Estimates, from a fitted model

# ML-estimated total thermal conductivity [W/(m K)]; ML-estimated melting point [K]
Mg4Si3CO12 is 3.7 1567
Bi0.7Yb1.3Si2O7 is 3.2 1907
RbNdTi2O6 is 2.0 1848
KPt2Br5 is 1.0 702
Cs3Na3YSb2Br15 is 0.27 750
CaC3I14 is 0.76 416
CrC2 is 29 1901
PdNiSb0.92Si0.08 is 19 1260